Estimates, from a fitted model

Columns: ML-estimated work function φ [electron volts]; ML-estimated heat of formation [eV/atom]
Ag$_2$PtC$_4$I$_2$N$_4$ (P2$_1$/c) | 5.2 0.23
rubidium praseodymium europium selenide (RbPrEuSe$_3$) | 3.1 -2.06
gadolinium yttrium iodide (Gd$_3$YI$_5$) | 3.3 -1.40
indium bismuth scandium telluride (InBi$_{0.45}$Sc$_{0.55}$Te$_2$) | 4.7 -0.67
PrB$_{4.9895}$Sb$_{0.8805}$ | 3.8 -0.50
LiCu | 3.1 -0.05
Si$_2$Pd | 4.7 -0.33
intermetallic LaTi$_6$ | 3.6 0.00
cobalt boride (CoB$_2$) | 5.1 -0.19
SbTeBr | 5.1 -0.33
scandium silver iodide (ScAgI$_4$) (Pbcn) | 5.0 -1.03
TlBi0.06Sb0.94Te2 | 4.7 -0.23
CoSiN | 4.7 -0.61
aluminum tin telluride (AlSnTe) (R$\bar{3}$m) | 4.8 -0.37
Sn2H10C3Br7N5 | 5.0 -0.34
Sn3Te | 4.5 -0.18
TbB$_{5.7}$P$_{0.3}$ | 4.1 -0.51
TlBi0.28Sb0.72Te2 | 4.8 -0.23
erbium beryllium phosphide (ErBe$_3$P$_3$) | 4.1 -0.81
Ba$_{1.4112}$Ca$_{0.3528}$H$_{2.529}$I | 3.6 -1.08
samarium gadolinium phosphide (Sm$_{0.05}$Gd$_{0.95}$P) (Fm$\bar{3}$m) | 3.8 -1.72
nickel copper oxide (NiCu$_2$O$_3$) | 5.7 -0.94
strontium lead oxide (SrPb$_3$O) | 3.7 -0.91
yttrium silver germanide (YAgGe) | 3.6 -0.70
ScB$_{1.95}$Zr$_{0.05}$ | 3.9 -1.06
CNa$_6$NSnCl$_3$ | 3.6 -1.06
Ba$_5$Al$_2$V$_4$Se$_{10}$S$_{26}$ | 4.9 -0.98
Mn$_{0.6}$CrP$_{0.4}$S$_4$ | 5.1 -0.70
lithium boride (LiB$_6$) | 4.1 -0.25
titanium hydride (Ti$_3$H$_5$) | 4.0 -0.46
praseodymium cobalt selenide (Pr$_6$CoSe$_2$) | 3.0 -0.91
niobium nitride (Nb$_2$N$_3$) | 4.5 -1.05